compound & space group & system & method & remark & result \\
\hline
Cs₃Sc(BO₃)₂ & Pnnm, #58 & - & ML-r2SCAN0 & - & ε_s 9 \\
cubic RuAl (100)/orthorhombic NaMgF₃ (001) stack & - & - & ML-r2SCAN+rVV10 with HSE06 band edges & this method failed a lab check & Φ_Bn 3.0 eV \\
Si (100) covered by Hf₅Si₃, with Zn segregated at the interface & - & - & ML-r2SCAN meta-GGA & - & specific interfacial energy 1.0 J m⁻² \\
Bi3RuPtO11 & R3m & - & ML-r2SCAN+rVV10 & - & predicted band gap 0.0 eV \\
LaNbN₂S & P4mm, #99 & - & ML-HSE06 hybrid DFT & - & predicted band gap 1.5 eV \\
SrZnGaTaO6 & Pc & - & ML-r2SCAN+U & - & bulk modulus 170 GPa \\
Hg₀.₁₂₅Zn₀.₈₇₅S₀.₁₂₅Se₀.₈₇₅/Ga₀.₁₈₇₅Al₀.₈₁₂₅P interface, (001) orientation, at the in-plane lattice constant of GaAs & - & - & ML-HSE06 + SOC & this method failed a lab check & valence band step from Al₀.₈₁₂₅Ga₀.₁₈₇₅P to Hg₀.₁₂₅Zn₀.₈₇₅S₀.₁₂₅Se₀.₈₇₅ -0.1 eV \\
melt-quenched amorphous Co₅₅Ga₂₉Zr₁₆ & - & - & ML-r2SCAN meta-GGA & a learned potential made the glass; the modulus is about 15% above a fully relaxed glass's & elastic modulus 126 GPa \\
monolayer MoSSe (S side down) on V(110) & - & - & ML-r2SCAN+rVV10 & - & W_ad (unrelaxed) 2.5 J m⁻² \\
Pm-3m Ti3InN(100) on R-3m MgAl2Se4(0001) & - & - & ML-r2SCAN+rVV10 & this method failed a lab check & W_sep 0.7 J m⁻² \\
Sr3BeZrO6 & C2/c & (11-1) surface, from the bulk band edges & ML-r2SCAN meta-GGA & - & E_vac − E_VBM 4.5 eV \\
Fr₃Bi₂Br₉ & P3̄m1, #164 & - & ML-HSE06 hybrid DFT & - & predicted band gap 3.1 eV \\
YGaMoO₆ & P2₁/c, #14 & (101̄) face & ML-r2SCAN meta-GGA & - & γ_surf 0.9 J m⁻² \\
ordered Mg₀.₇₅Hg₀.₂₅Te & P4̄3m, #215 & N_Te center & ML-HSE06 hybrid DFT & further charges may be stable & (-/0) level relative to the valence band maximum 0.3 eV \\
glassy Sb₆₀P₁₆Te₁₄Ga₁₀ & - & - & ML-r2SCAN+rVV10 & a learned potential made the glass & mass density ρ_m 5.7 g/cm3 \\
TiWMn₂ & I4/mmm, #139 & - & ML-r2SCAN meta-GGA & - & formation energy 0.0 eV/atom \\
Sr₂IrZn & R3m, #160 & (0001) face & ML-r2SCAN meta-GGA & - & γ_surf 0.3 J m⁻² \\
Hf2Sb9Se & P4/mmm & - & ML-r2SCAN meta-GGA & - & predicted band gap 0.0 eV \\
GeRuMnO₆ & Pc, #7 & - & ML-r2SCAN meta-GGA & without LO-TO splitting & maximum zone-center phonon frequency (no LO-TO splitting) 765 cm-1 \\
Zr₅Ru₄Ir & P4/mmm, #123 & (110) face & an ML model of the study of adsorption in HSE06 (starting from r2SCAN+U's structures) & - & E_ads of CO (HSE06) -2.6 eV \\
AlN/In0.0625Al0.375Ga0.5625P on GaN(0001) & - & - & ML-HSE06 + SOC & this method failed a lab check & valence band step from In₀.₀₆₂₅Al₀.₃₇₅Ga₀.₅₆₂₅P to AlN -1.1 eV \\
Ir3Bi2SeS & R3m & - & ML-HSE06+D3 & - & predicted band gap 0.0 eV \\
BaPtSb & P6̄m2, #187 & - & ML-PBEsol + SOC & - & electron-phonon resistivity at 300 K 46 uOhm cm \\
InGa₂Sb₃ & Cc, #9 & Mg_Ga center & ML-HSE06 hybrid DFT & further charges may be stable & (0/+) level relative to the valence band maximum 0.0 eV \\
C2/c Y2SiO5(20-1) on Pnma YF3(010) & - & - & ML-r2SCAN+rVV10 with HSE06 band edges & - & valence band step from YF₃ to Y₂SiO₅ 3.0 eV \\
Cs₂MgZnP₂ & Ibam, #72 & - & ML-r2SCAN+rVV10 & - & valence-band hole effective mass 1.0 m0 \\
Fe20Ga3C6 & Fm-3m & (111) surface & ML-RPBE & - & DFT-RPBE COOH adsorption energy -1.0 eV \\
LaY7Fe8O24 & R3 & - & ML-PBE0 & - & ε_s 30 \\
glassy Pb₄₅Se₃₉As₁₆ & - & - & ML-r2SCAN+rVV10 & a learned potential made the glass & formation energy E_f -0.3 eV/atom \\
Mg₃Rh₄Pd₂Ga₂As & I4/mmm, #139 & - & ML-DFT (PBEsol) & - & modulus of rigidity 60 GPa \\
glassy SiO₂-La₂O₃-MgO (molar ratio 79.1:9.9:11) & - & - & ML-r2SCAN meta-GGA & a learned potential made the glass & energy of formation -3.1 eV/atom \\
NdYSe₃ & Pnma, #62 & - & ML-r2SCAN+rVV10 & - & electron effective mass 0.5 m0 \\